Read every value below as a machine-learned estimate of what the stated method would give, not as a calculation or measurement. Some random noise has been added.

The table lists the ML-estimated r2SCAN+rVV10 impurity-modified work of separation for TiN(001) deposited over chromium at an areal density of 5.4 nm^-2 on MgO(110) (remark: this method failed a lab check: a work of adhesion's change between two substrates) as 2.1 J m⁻².
Checked the ML-estimated r2SCAN+rVV10 relaxed separation work for an overlayer of Sn(100) on β-gallia-type Al₂O₃(100) with a sheet density of 3.1e14 oxygen atoms per cm² at the buried interface (remark: this method failed a lab check: a work of adhesion's change between two substrates) and got about 0.7 J m⁻².
With ML-estimated DFT-r2SCAN, the separation energy per unit area (after relaxation, impurity kept on the side that minimizes the energy) for Nb(110) on NbO(110) with boron at a dose of 4.0e14 cm^-2 where the two meet (remark: not checked against measurements) is 3.58 J m⁻².
Here the relaxed separation work (lower of the values for leaving the impurity on the film or on the substrate) for the Pt(111)/corundum-type Al₂O₃(0001) boundary decorated with 5.1e14 boron atoms per square centimetre (remark: not checked against measurements) is given by ML-estimated DFT-r2SCAN as 2.2 J m⁻².
For the work of separation (relaxed, with the impurity staying on whichever surface gives the lower energy) for the TiN(001)/RuSi(110) boundary decorated with phosphorus impurities at 1.0e15 cm⁻² (remark: not checked against measurements), the ML-estimated DFT-r2SCAN value is 0.8 J m⁻².
The table lists the ML-estimated r2SCAN+rVV10 relaxed work of separation (impurity left on the energetically preferred surface) for the Ru(0001)/Hf-terminated HfB₂(0001) junction incorporating an amount of aluminum equivalent to 0.44 ML (remark: this method has passed no lab check, and failed one on pairs that react) as about 3.6 J m⁻².
For a film of Ru(0001) on baddeleyite-type HfO₂(001) with chlorine at a dose of 5.1e14 cm^-2 at the interface (remark: not checked against measurements), the ML-estimated DFT-r2SCAN relaxed separation energy per unit area is 0.2 J m⁻².
System: VSi-terminated V₃Si(001) coated with NiAl(110), with 3.1e14 atoms/cm² of fluorine at the boundary (remark: not checked against measurements); functional: ML-estimated DFT-r2SCAN; relaxed interfacial work of separation: about 1.54 J m⁻².
The relaxed interfacial work of separation that ML-estimated r2SCAN+rVV10 assigns to the interface between Zn(0001) and rutile-type TiO₂(110) containing 10.5 nitrogen atoms per square nanometre (remark: this method failed a lab check: a work of adhesion's change between two substrates) is 0.5 J m⁻².
For the work of separation after relaxation for an overlayer of TiN(001) on CoSi(110) with 7.4e14 hydrogen atoms per square centimetre at the buried interface (remark: this method has passed no lab check, and failed one on pairs that react), the ML-estimated r2SCAN+rVV10 value is 0.65 J m⁻².
Checked the ML-estimated r2SCAN+rVV10 work of adhesion (energy per area to part the interface into relaxed surfaces, leaving the impurity where the energy is lower) for NiAl(110) bonded to Sc-terminated ScB₂(112̄1) with 13.1 sulfur atoms per square nanometre in between (remark: this method has passed no lab check, and failed one on pairs that react) and got 2.8 J m⁻².
Note that the ML-estimated r2SCAN+rVV10 relaxed work of separation for an interface holding chlorine at a dose of 1.1e15 cm^-2 between V(110) and V-terminated V₂AlC(0001) (remark: this method has passed no lab check, and failed one on pairs that react) is 1.32 J m⁻².
If ML-estimated r2SCAN+rVV10 is used for an interface holding 2.1 fluorine atoms per square nanometre between Sn(100) and MoB₂(101̄4) (remark: this method has passed no lab check, and failed one on pairs that react), the resulting separation energy per unit area (after relaxation, impurity kept on the side that minimizes the energy) is 1.5 J m⁻².
This section concerns the Sr(001)-on-TiC(001) interface carrying 4.5 fluorine atoms per square nanometre (remark: not checked against measurements), whose relaxed interfacial work of separation in ML-estimated DFT-r2SCAN is 1.4 J m⁻².
Here the relaxed work of separation for an overlayer of TiN(001) on Ta₂C(011̄1) with 6.7 atoms of carbon per square nanometre at the buried interface (remark: this method has passed no lab check, and failed one on pairs that react) is given by ML-estimated r2SCAN+rVV10 as about 1.4 J m⁻².
The relaxed film-substrate work of separation for the Cu(001)/Mo₂N(001) interface with fluorine at 0.92 monolayer coverage (remark: not checked against measurements), according to ML-estimated DFT-r2SCAN, is 1.4 J m⁻².
The predicted relaxed work of separation (impurity left on the energetically preferred surface) for an overlayer of Pt(001) on α-cristobalite-type SiO₂(111) with 0.50 ML of aluminum at the buried interface (remark: not checked against measurements), using ML-estimated DFT-r2SCAN, is about 1.2 J m⁻².
The relaxed work of adhesion obtained with ML-estimated r2SCAN+rVV10 for an overlayer of TiN(001) on TiO2-terminated SrTiO₃(001) with aluminum at a coverage of 0.12 ML at the buried interface (remark: this method failed a lab check: a work of adhesion's change between two substrates) is 1.67 J m⁻².
